# A fitted model's guesses for materials that may not exist

ML-r2SCAN meta-GGA run on hexagonal W3MnB3 (P-6m2) finished: VLT (10 nm film) = 20 %
ML-r2SCAN meta-GGA run on orthorhombic La2ZnB6 (Pbam) finished: VLT (10 nm film) = 34 %
ML-r2SCAN meta-GGA run on trigonal LaZn3Pd (P3) finished: VLT (10 nm film) = 27 %
ML-r2SCAN meta-GGA run on triclinic Ag2In2Sn5 (P-1) finished: VLT (10 nm film) = 14 %
ML-r2SCAN meta-GGA run on monoclinic SrY3In2 (C2/m) finished: VLT (10 nm film) = 29 %
ML-r2SCAN meta-GGA run on rhombohedral Zr4As3P (R-3m) finished: VLT (10 nm film) = 36 %
ML-r2SCAN meta-GGA run on orthorhombic LaNiRh (Imma) finished: VLT (10 nm film) = 20 %
ML-r²SCAN+U run on monoclinic Y3AlO (C2/m) finished: VLT (10 nm film) = 32 %
ML-r2SCAN meta-GGA run on hexagonal GdGaCa (P-62m) finished: VLT (10 nm film) = 27 %
ML-r2SCAN meta-GGA run on SrLaGa4 (Immm) finished: VLT (10 nm film) = 33 %
ML-r2SCAN meta-GGA run on tetragonal SrMgInSnPt2Au2 (P4mm) finished: VLT (10 nm film) = 34 %
ML-r2SCAN meta-GGA run on tetragonal V6SiBi3P2Pt12 (P4/mmm) finished: VLT (10 nm film) = 17 %
ML-r2SCAN meta-GGA run on orthorhombic Cd2Cu3BiPd6 (Pmna) finished: VLT (10 nm film) = 26 %
ML-r²SCAN+rVV10 run on KLa2Se6 (Immm) finished: VLT (10 nm film) = 86 %
ML-r2SCAN meta-GGA run on orthorhombic Sc16Al8Ga6Ag6Pt3 (Cmmm) finished: VLT (10 nm film) = 25 %
ML-r2SCAN meta-GGA run on tetragonal Ge5Au3 (I-4m2) finished: VLT (10 nm film) = 18 %